ML estimates for real and hypothetical materials (not simulated directly):

orthorhombic CaTiO₃ (010) grown on tetragonal AgGaS₂ (101) was studied in ML-r2SCAN+rVV10 with HSE06 band edges, where its valence offset (film less substrate) equals -2.0 eV.
Within ML-r2SCAN+rVV10 with HSE06 band edges, trigonal MgI₂ (0001) grown on tetragonal ZnGa₂Te₄ (100) is found to have a valence offset (film less substrate) of -0.9 eV.
cubic AgCl (100) grown on rhombohedral B (112̄0) was studied in ML-r2SCAN+rVV10 with HSE06 band edges, where its valence offset (film less substrate) equals -1.9 eV.
Within ML-r2SCAN+rVV10 with HSE06 band edges, cubic KMgF₃ (100) grown on trigonal Pr₂O₂Se (011̄1) (remark: 4f levels left out) is found to have a valence offset (film less substrate) of -4.7 eV.
cubic InSb (110) grown on cubic Ge (111), coincidence cell 3 was studied in ML-r2SCAN+rVV10 with HSE06 band edges, where its valence offset (film less substrate) equals -0.3 eV.
rhombohedral KYS₂ (101̄4) grown on hexagonal MoSe₂ (0001) was studied in ML-r2SCAN+rVV10 with HSE06 band edges, where its valence offset (film less substrate) equals -0.2 eV.
Within ML-r2SCAN+rVV10 with HSE06 band edges, cubic SrO (100) grown on tetragonal Sr₄As₂O (001) is found to have a valence offset (film less substrate) of -2.3 eV.
cubic SrZrO₃ (110) grown on cubic C (111), coincidence cell 2 was studied in ML-r2SCAN+rVV10 with HSE06 band edges, where its valence offset (film less substrate) equals -1.6 eV.